Surrogate-model predictions

With surrogate r2SCAN+rVV10, we obtain for PdCu3(110) (Pm-3m) grown on YNi2(110) (Fd-3m) an interfacial work of separation of 4.23 J/m². With surrogate r2SCAN+rVV10, we obtain for Bi(0001) (R-3m) grown on Rb2Te(111) (Fm-3m) (remark: this method failed a lab check: work of separation) an interfacial work of separation of 0.19 J/m². With surrogate r2SCAN+rVV10, we obtain for Ti6O(10-10) (P-31c) grown on LiTa3O8(010) (C2/c) (remark: this method failed a lab check: work of separation) an interfacial work of separation of 3.09 J/m². With surrogate r2SCAN+rVV10, we obtain for Sr3V2O8(01-12) (R-3m) grown on Gd2O3(110) (Ia-3) an interfacial work of separation of 1.62 J/m². Calculations on GaP(111)A (F-43m) grown on YCuS2(001) (Pnma) with surrogate r2SCAN+rVV10 yield an interfacial work of separation of 0.83 J/m². Calculations on Ti(10-10) (P6_3/mmc) grown on PtCoO2(0001) (R-3m) with surrogate r2SCAN+rVV10 yield an interfacial work of separation of 7.8 J/m². With surrogate r2SCAN+rVV10, we obtain for ScPd3(100) (Pm-3m) grown on WN(10-10) (P-6m2) an interfacial work of separation of 3.01 J/m². Calculations on PdHg(101) (P4/mmm) grown on Ga2O3(10-11) (R-3c) with surrogate r2SCAN+rVV10 (remark: this method failed a lab check: work of separation) yield an interfacial work of separation of 1.12 J/m². Calculations on P4/mbm Hf3Si2(110) on Pm-3m LaSn3(100) with surrogate r2SCAN+rVV10 yield an interfacial work of separation of 2.96 J/m². Calculations on TiSi2(010) (Fddd) grown on CdS(0001)B (P6_3mc) with surrogate r2SCAN+rVV10 (remark: this method failed a lab check: work of separation) yield an interfacial work of separation of 1.11 J/m². With surrogate r2SCAN+rVV10, we obtain for NbSe2(0001) (P6_3/mmc) grown on Mg2Sn(111) (Fm-3m) (remark: this method failed a lab check: work of separation) an interfacial work of separation of 0.96 J/m². Calculations on P63/mcm Nb5N6(0001) on Pm-3m NdHg(111) with surrogate r2SCAN+rVV10 yield an interfacial work of separation of 2.83 J/m².